# Properties predicted by machine learning for materials that may not exist (not simulated directly)

Q: What does ML-DFT-r2SCAN give for Bi12UO20 in I23 (at 300 K)?
A: The median speed of heat-carrying phonons is 1.59 km s⁻¹.